Estimated by a model fitted to DFT

Crystal & Functional & Remark & Result \\
\hline
K2S3(010)/NiSi3P4(100) & ML-r2SCAN+rVV10 & - & work of separation per unit area 0.97 J/m^2 \\
TmTl(110)/GeSe(001) & ML-r2SCAN+rVV10 & this method failed a lab check: work of separation & work of separation per unit area 1.53 J/m^2 \\
TiB(101)/tetragonal YSi2(101) & ML-r2SCAN+rVV10 & - & work of separation per unit area 3.87 J/m^2 \\
PtSi(101)/W2B(101) & ML-r2SCAN+rVV10 & - & work of separation per unit area 3.85 J/m^2 \\
ScGe2(001)/CuBSe2(101) & ML-r2SCAN+rVV10 & this method failed a lab check: work of separation & work of separation per unit area 1.41 J/m^2 \\
fluorite-structured CaF2(111)–CuPd(110) interface & ML-r2SCAN+rVV10 & this method failed a lab check: a work of adhesion's change between two substrates & interface separation energy 0.53 J/m^2 \\
P63/m Nb3Te4(10-10) on Pnma IrGe(011) & ML-r2SCAN+rVV10 & - & work of separation per unit area 1.66 J/m^2 \\
Fe2P-structured Pd2Si(0001)–Pb(111) interface & ML-r2SCAN+rVV10 & this method has passed no lab check, and failed one on pairs that react & interface separation energy 1.75 J/m^2 \\
V3Ge(111)/CuAu3(111) & ML-r2SCAN+rVV10 & - & work of separation per unit area 3.37 J/m^2 \\
GeO2(101) (rutile type)–Sn(100) interface & ML-r2SCAN+rVV10 & this method failed a lab check: a work of adhesion's change between two substrates & interface separation energy 0.95 J/m^2 \\
WSi2(101)/Ti3InN(110) & ML-r2SCAN+rVV10 & - & work of separation per unit area 4.8 J/m^2 \\
HfIr3(111)/Hf2Ge(112) & ML-r2SCAN+rVV10 & - & work of separation per unit area 4.67 J/m^2 \\
TiAlN2(001) [rock salt (100)]/Mg(10-11) & ML-r2SCAN+rVV10 & - & work of separation per unit area 1.65 J/m^2 \\
WB2(0001)/LuIr2(111) & ML-r2SCAN+rVV10 & - & work of separation per unit area 5.93 J/m^2 \\
P63/mmc Sm(0001) on F-43m GaP(110) & ML-r2SCAN+rVV10 & this method failed a lab check: work of separation & work of separation per unit area 2.25 J/m^2 \\
Ac(111)/CaH2(001) & ML-r2SCAN+rVV10 & this method failed a lab check: work of separation & work of separation per unit area 1.04 J/m^2 \\
ZrSiS(001)/VNi3(001) & ML-r2SCAN+rVV10 & - & work of separation per unit area 2.46 J/m^2 \\
Pt3Ge(101)/LaCuOS(001) & ML-r2SCAN+rVV10 & this method failed a lab check: work of separation & work of separation per unit area 1.95 J/m^2 \\
F-43m InAs(110) on P3221 SiO2(10-11) & ML-r2SCAN+rVV10 & - & work of separation per unit area 1.12 J/m^2 \\
MoP(0001)/BaS3(001) & ML-r2SCAN+rVV10 & this method failed a lab check: work of separation & work of separation per unit area 3.84 J/m^2 \\
TaTe4(100)/Nb4N5(001) & ML-r2SCAN+rVV10 & - & work of separation per unit area 0.89 J/m^2 \\
Bi2Ir2O7(111)/ThNi2(0001) & ML-r2SCAN+rVV10 & - & work of separation per unit area 4.7 J/m^2 \\
Fm-3m Th(111) on P63/mmc Ti3AlC2(0001) & ML-r2SCAN+rVV10 & - & work of separation per unit area 3.01 J/m^2 \\
Fm-3m DyH2(111) on P6/mmm YCo5(10-10) & ML-r2SCAN+rVV10 & - & work of separation per unit area 2.61 J/m^2 \\
Pt(111)/Au2O3(010) & ML-r2SCAN+rVV10 & this method failed a lab check: work of separation & work of separation per unit area 2.4 J/m^2 \\
Fm-3m Cu(100) on Pm-3m Cu3Au(111) & ML-r2SCAN+rVV10 & - & work of separation per unit area 3.12 J/m^2 \\
P63mc PbI2(0001) on F-43m ZnS(111)A & ML-r2SCAN+rVV10 & - & work of separation per unit area 0.19 J/m^2 \\
LaSe(100)/AlN(10-10) & ML-r2SCAN+rVV10 & this method failed a lab check: work of separation & work of separation per unit area 1.2 J/m^2 \\
Co2MnSn(100)/Zr(0001) & ML-r2SCAN+rVV10 & - & work of separation per unit area 4.66 J/m^2 \\
Sc(0001) on LaGaO3(100) (orthorhombic perovskite structure) & ML-r2SCAN+rVV10 & this method failed a lab check: a work of adhesion's change between two substrates & interface separation energy 3.55 J/m^2 \\
Fd-3m LuIr2(110) on P42/nmc ZrO2(100) & ML-r2SCAN+rVV10 & this method failed a lab check: work of separation & work of separation per unit area 1.9 J/m^2 \\
Dy(0001)/Co2Si(001) & ML-r2SCAN+rVV10 & - & work of separation per unit area 3.74 J/m^2 \\